Estimated by a model fitted to DFT

Pm-3m TaIr<sub>3</sub>(111) on top of Cmcm CaPtO<sub>3</sub>(001) | estimated r²SCAN+rVV10 (remark: this method failed a lab check: work of separation) | W<sub>sep</sub> 2.2 J/m^2
Zn(0001) in contact with Pd<sub>2</sub>Si(11−21) (Fe2P type) | estimated r²SCAN+rVV10 (remark: this method has passed no lab check, and failed one on pairs that react) | W<sub>sep</sub> 2 J/m^2
Fm-3m Al(111) on top of Pmc2<sub>1</sub> AlInN<sub>2</sub>(010) [wurtzite (10-10)] | estimated r²SCAN+rVV10 (remark: this method failed a lab check: work of separation) | W<sub>sep</sub> 2.3 J/m^2
P6/mmm AlB<sub>2</sub>(0001) on top of P-3m1 BaMg<sub>2</sub>Sb<sub>2</sub>(0001) | estimated r²SCAN+rVV10 (remark: this method failed a lab check: work of separation) | W<sub>sep</sub> 1 J/m^2
R-3c NdAlO3(10-14) on Ia-3 Lu2O3(110) | estimated r²SCAN+rVV10 | W<sub>sep</sub> 1.8 J/m^2
Ca(001) in contact with Ru-terminated RuSi(111) (caesium chloride type) | estimated r²SCAN+rVV10 (remark: this method has passed no lab check, and failed one on pairs that react) | W<sub>sep</sub> 2.8 J/m^2
Ag(001) on Ga2O3(010) (β-gallia structure) | estimated r²SCAN+rVV10 (remark: this method failed a lab check: a work of adhesion's change between two substrates) | W<sub>sep</sub> 1.3 J/m^2
Pmc2<sub>1</sub> AlGaN<sub>2</sub>(010) [wurtzite (10-10)] on top of I-42d MgGeP<sub>2</sub>(110) | estimated r²SCAN+rVV10 | W<sub>sep</sub> 1.5 J/m^2
P6/mmm ThIr<sub>5</sub>(0001) on top of R-3 ZnTiO<sub>3</sub>(0001) | estimated r²SCAN+rVV10 (remark: this method failed a lab check: work of separation) | W<sub>sep</sub> 2.4 J/m^2
Fm-3m ScSb(100) on top of P-4m2 HgCdTe<sub>2</sub>(001) [zincblende (100)] | estimated r²SCAN+rVV10 (remark: this method failed a lab check: work of separation) | W<sub>sep</sub> 0.4 J/m^2
P6/mmm NbAu<sub>2</sub>(11-20) on top of P-4m2 AlInAs<sub>2</sub>(001) [zincblende (100)] | estimated r²SCAN+rVV10 (remark: this method failed a lab check: work of separation) | W<sub>sep</sub> 1.7 J/m^2
Fm-3m Ca(100) on Fm-3m Ir(111) | estimated r²SCAN+rVV10 | W<sub>sep</sub> 3.1 J/m^2
P4/mmm CoPt(001) on top of Pm-3m ZrRh<sub>3</sub>(110) | estimated r²SCAN+rVV10 | W<sub>sep</sub> 4.5 J/m^2
Y(0001) in contact with KCl(110) (rock salt type) | estimated r²SCAN+rVV10 (remark: this method failed a lab check: a work of adhesion's change between two substrates) | W<sub>sep</sub> 0.7 J/m^2
I4/mmm In(110) on top of Pnma ZrPtGe(001) | estimated r²SCAN+rVV10 | W<sub>sep</sub> 2.3 J/m^2
Cmcm HfGe<sub>2</sub>(010) on top of P-3m1 ZrS<sub>2</sub>(0001) | estimated r²SCAN+rVV10 (remark: this method failed a lab check: work of separation) | W<sub>sep</sub> 1.2 J/m^2